Estimated by a model fitted to DFT

At the ML-predicted r²SCAN+rVV10 level, CaTiO₃(001) (orthorhombic perovskite structure) covered by Al(111) (remark: this method failed a lab check: a work of adhesion's change between two substrates) shows a reversible work per unit area to separate the interface into two free surfaces of 1.12 J/m2.
At the ML-predicted r²SCAN+rVV10 level, Pm-3m LaZn(100) on I4/mcm Nb5Ge3(211) shows a work per unit area to separate the interface into two free surfaces of 3.09 J/m2.
According to ML-predicted r²SCAN+rVV10, a ZrTe₂(0001) [P-3m1]/CoAl(100) [Pm-3m] junction has a work per unit area to separate the interface into two free surfaces of 2.23 J/m2.
According to ML-predicted r²SCAN+rVV10, Cmcm HfGe2(010) on Pnma SrCaSi(100) (remark: this method failed a lab check: work of separation) has a work per unit area to separate the interface into two free surfaces of 1.32 J/m2.
At the ML-predicted r²SCAN+rVV10 level, a Re(10-10) [P6₃/mmc]/PrBr₃(11-20) [P6₃/m] junction (remark: this method failed a lab check: work of separation) shows a work per unit area to separate the interface into two free surfaces of 0.7 J/m2.
According to ML-predicted r²SCAN+rVV10, an YH₂(110) [Fm-3m]/Ag(110) [Fm-3m] junction has a work per unit area to separate the interface into two free surfaces of 1.62 J/m2.
According to ML-predicted r²SCAN+rVV10, a Cu(100) [Fm-3m]/K₃OI(100) [Pm-3m] junction (remark: this method failed a lab check: work of separation) has a work per unit area to separate the interface into two free surfaces of 1.09 J/m2.
At the ML-predicted r²SCAN+rVV10 level, a Mo₃Si(110) [Pm-3n]/PbS(110) [Fm-3m] junction (remark: this method failed a lab check: work of separation) shows a work per unit area to separate the interface into two free surfaces of 2.45 J/m2.
At the ML-predicted r²SCAN+rVV10 level, a HfO₂(100) [P4₂/nmc]/BeF₂(10-10) [P3₁21] junction shows a work per unit area to separate the interface into two free surfaces of 1.57 J/m2.
According to ML-predicted r²SCAN+rVV10, a Hf₂S(0001) [P6₃/mmc]/MoSi₂(101) [I4/mmm] junction has a work per unit area to separate the interface into two free surfaces of 4.46 J/m2.
At the ML-predicted r²SCAN+rVV10 level, a Nb₅B₆(010) [Cmmm]/SrTiO₃(110) [Pm-3m] junction (remark: this method failed a lab check: work of separation) shows a work per unit area to separate the interface into two free surfaces of 2.49 J/m2.
At the ML-predicted r²SCAN+rVV10 level, a CoGa₃(001) [P4₂/mnm]/CuInTe₂(001) [I-42d] junction (remark: this method failed a lab check: work of separation) shows a work per unit area to separate the interface into two free surfaces of 1.99 J/m2.
According to ML-predicted r²SCAN+rVV10, Fm-3m Ir(110) on Cmcm ZrGe2(001) has a work per unit area to separate the interface into two free surfaces of 4.45 J/m2.
According to ML-predicted r²SCAN+rVV10, a BaMg₂Sb₂(0001) [P-3m1]/PbBi₂S₄(001) [Pnma] junction has a work per unit area to separate the interface into two free surfaces of 0.64 J/m2.
According to ML-predicted r²SCAN+rVV10, P63/mmc Ti3AlC2(0001) on I4/m CsAgO(110) (remark: this method failed a lab check: work of separation) has a work per unit area to separate the interface into two free surfaces of 3.3 J/m2.
At the ML-predicted r²SCAN+rVV10 level, a TaRu(110) [P4/mmm]/Ta₂B(001) [I4/mcm] junction shows a work per unit area to separate the interface into two free surfaces of 5.21 J/m2.
At the ML-predicted r²SCAN+rVV10 level, a Pt(111) [Fm-3m]/PrPt₂(111) [Fd-3m] junction shows a work per unit area to separate the interface into two free surfaces of 4.25 J/m2.
At the ML-predicted r²SCAN+rVV10 level, a LaCd(100) [Pm-3m]/Gd₃BiO₃(100) [C2/m] junction (remark: this method failed a lab check: work of separation) shows a work per unit area to separate the interface into two free surfaces of 2.04 J/m2.
At the ML-predicted r²SCAN+rVV10 level, a NbAs(001) [I4₁md]/Ti₂GaC(0001) [P6₃/mmc] junction shows a work per unit area to separate the interface into two free surfaces of 4.21 J/m2.
At the ML-predicted r²SCAN+rVV10 level, a SnTe(100) [Fm-3m]/ZnP₂(001) [P4₃2₁2] junction shows a work per unit area to separate the interface into two free surfaces of 0.52 J/m2.
According to ML-predicted r²SCAN+rVV10, P-3m1 Ti2O(10-10) on Cmcm Hf3AlN(001) has a work per unit area to separate the interface into two free surfaces of 3.78 J/m2.
At the ML-predicted r²SCAN+rVV10 level, P4132 Ta3Al2C(110) on Pm-3m CsPbF3(110) (remark: this method failed a lab check: work of separation) shows a work per unit area to separate the interface into two free surfaces of 1.72 J/m2.
According to ML-predicted r²SCAN+rVV10, RuSi(110) (caesium chloride structure) covered by Ca(111) (remark: this method has passed no lab check, and failed one on pairs that react) has a reversible work per unit area to separate the interface into two free surfaces of 2.21 J/m2.
According to ML-predicted r²SCAN+rVV10, a NdZn(110) [Pm-3m]/Ba₂ZnSb₂(110) [Ibam] junction (remark: this method failed a lab check: work of separation) has a work per unit area to separate the interface into two free surfaces of 0.92 J/m2.
At the ML-predicted r²SCAN+rVV10 level, R-3m Pt2Te3(0001) on P63/m LaBr3(10-10) (remark: this method failed a lab check: work of separation) shows a work per unit area to separate the interface into two free surfaces of 0.23 J/m2.
At the ML-predicted r²SCAN+rVV10 level, a Mg₂Si(110) [Fm-3m]/ZnSnSb₂(110) [I-42d] junction shows a work per unit area to separate the interface into two free surfaces of 1.48 J/m2.
According to ML-predicted r²SCAN+rVV10, a PdCoO₂(01-12) [R-3m]/RuAl(100) [Pm-3m] junction has a work per unit area to separate the interface into two free surfaces of 3.07 J/m2.
According to ML-predicted r²SCAN+rVV10, P6222 NbGe2(10-11) on P-62m CaAgAs(10-10) (remark: this method failed a lab check: work of separation) has a work per unit area to separate the interface into two free surfaces of 1.81 J/m2.
According to ML-predicted r²SCAN+rVV10, SrVO₃(110) (cubic perovskite structure) covered by CuAu(101) (remark: this method has passed no lab check, and failed one on pairs that react) has a reversible work per unit area to separate the interface into two free surfaces of 0.87 J/m2.
At the ML-predicted r²SCAN+rVV10 level, a Sr(0001) [P6₃/mmc]/GaS(0001) [P6₃/mmc] junction (remark: this method failed a lab check: work of separation) shows a work per unit area to separate the interface into two free surfaces of 0.91 J/m2.
According to ML-predicted r²SCAN+rVV10, a Pd₃Sn(100) [Pm-3m]/BaSnO₃(110) [Pm-3m] junction (remark: this method failed a lab check: work of separation) has a work per unit area to separate the interface into two free surfaces of 1.53 J/m2.
According to ML-predicted r²SCAN+rVV10, a SrAgP(10-10) [P6₃/mmc]/KHoS₂(10-14) [R-3m] junction has a work per unit area to separate the interface into two free surfaces of 0.76 J/m2.